Estimated by a model fitted to DFT

Crystal & Functional & Remark & Result \\
\hline
Cmcm TiSi2(021) on R-3m Sr2NBr(0001) & ML-r2SCAN+rVV10 & this method failed a lab check: work of separation & work of interfacial separation 0.24 J/m2 \\
TiAl(101) on a Nb-terminated aluminium diboride-type NbB2(0001) substrate & ML-r2SCAN+rVV10 & this method has passed no lab check, and failed one on pairs that react & work of separation (WoS) 4.51 J/m2 \\
PdTe2(0001) [P-3m1] grown on PbO(100) [Pbcm] & ML-r2SCAN+rVV10 & this method failed a lab check: work of separation & work of interfacial separation 0.36 J/m2 \\
ScGe(010) [Cmcm] grown on BaTiO3(010) [Amm2] & ML-r2SCAN+rVV10 & this method failed a lab check: work of separation & work of interfacial separation 1.43 J/m2 \\
F-43m InAs(110) on P31c Ge3N4(10-10) & ML-r2SCAN+rVV10 & - & work of interfacial separation 1.53 J/m2 \\
P63/mmc Mg(0001) on P63/mmc ZrNi3(10-10) & ML-r2SCAN+rVV10 & - & work of interfacial separation 2.98 J/m2 \\
Zr2Si(101) [I4/mcm] grown on SrS(100) [Fm-3m] & ML-r2SCAN+rVV10 & this method failed a lab check: work of separation & work of interfacial separation 1.25 J/m2 \\
P63/mmc Ti3AlC2(0001) on Pm-3m YMg(111) & ML-r2SCAN+rVV10 & - & work of interfacial separation 2.84 J/m2 \\
Pd3B(010) [Pnma] grown on MgAg(110) [Pm-3m] & ML-r2SCAN+rVV10 & - & work of interfacial separation 2.89 J/m2 \\
Sr2TiO4(110) [I4/mmm] grown on ScAlN2(110) [Pmc21] [wurtzite (10-10)] & ML-r2SCAN+rVV10 & - & work of interfacial separation 1.7 J/m2 \\
NaBr(100) [Fm-3m] grown on SiSe2(010) [Ibam] & ML-r2SCAN+rVV10 & - & work of interfacial separation 0.23 J/m2 \\
RbDyO2(10-14) [R-3m] grown on SnTe(111) [Fm-3m] & ML-r2SCAN+rVV10 & - & work of interfacial separation 0.53 J/m2 \\
FePd(101) [P4/mmm] grown on Ba2ZnN2(110) [I4/mmm] & ML-r2SCAN+rVV10 & this method failed a lab check: work of separation & work of interfacial separation 1.57 J/m2 \\
Hf5Ge3(0001) [P63/mcm] grown on Ti2AlN(0001) [P63/mmc] & ML-r2SCAN+rVV10 & - & work of interfacial separation 4.13 J/m2 \\
Cmce Ga(100) on P6222 TaGe2(0001) & ML-r2SCAN+rVV10 & - & work of interfacial separation 1.91 J/m2 \\
Ti9Se2(010) [Pbam] grown on Os(0001) [P63/mmc] & ML-r2SCAN+rVV10 & - & work of interfacial separation 3.58 J/m2 \\
ZrSiS(001) [P4/nmm] grown on Cs(100) [Im-3m] & ML-r2SCAN+rVV10 & - & work of interfacial separation 0.78 J/m2 \\
Pa(110) [I4/mmm] grown on TiIr3(100) [Pm-3m] & ML-r2SCAN+rVV10 & - & work of interfacial separation 6.28 J/m2 \\
K2Se(111) [Fm-3m] grown on ZnSb2O6(101) [P42/mnm] & ML-r2SCAN+rVV10 & - & work of interfacial separation 0.89 J/m2 \\
YNi2(111) [Fd-3m] grown on GaSb(111)A [F-43m] & ML-r2SCAN+rVV10 & this method failed a lab check: work of separation & work of interfacial separation 2.75 J/m2 \\
YGa2(10-11) [P6/mmm] grown on TiH2(101) [I4/mmm] & ML-r2SCAN+rVV10 & - & work of interfacial separation 1.96 J/m2 \\
YPt2(100) [Fd-3m] grown on CuAl(001) [C2/m] & ML-r2SCAN+rVV10 & - & work of interfacial separation 3.19 J/m2 \\
F-43m GaSb(110) on I-42d CdSnP2(101) & ML-r2SCAN+rVV10 & - & work of interfacial separation 0.84 J/m2 \\
LaAlO3(10-14) [R-3c] grown on Si3N4(10-10) [P31c] & ML-r2SCAN+rVV10 & - & work of interfacial separation 3.04 J/m2 \\
Y(0001) on a HfO2(001) (baddeleyite type) substrate & ML-r2SCAN+rVV10 & this method failed a lab check: a work of adhesion's change between two substrates & work of separation (WoS) 2.34 J/m2 \\
La(0001) [P63/mmc] grown on LuPO4(110) [I41/amd] & ML-r2SCAN+rVV10 & this method failed a lab check: work of separation & work of interfacial separation 1.07 J/m2 \\
NbAu2(10-10) [P6/mmm] grown on YSi(001) [Cmcm] & ML-r2SCAN+rVV10 & - & work of interfacial separation 3.12 J/m2 \\
KLaTe2(0001) [R-3m] grown on YCuS2(100) [Pnma] & ML-r2SCAN+rVV10 & - & work of interfacial separation 0.27 J/m2 \\
Pm-3m YZn(100) on P63/mmc Re(0001) & ML-r2SCAN+rVV10 & - & work of interfacial separation 3.55 J/m2 \\
ScGe(010) [Cmcm] grown on Ru(0001) [P63/mmc] & ML-r2SCAN+rVV10 & - & work of interfacial separation 3.29 J/m2 \\
ScAl3(110) [Pm-3m] grown on TaIrTe4(001) [Pmn21] & ML-r2SCAN+rVV10 & - & work of interfacial separation 0.92 J/m2 \\
P6/mmm LaGa2(10-11) on Fddd TiSi2(001) & ML-r2SCAN+rVV10 & - & work of interfacial separation 2.15 J/m2 \\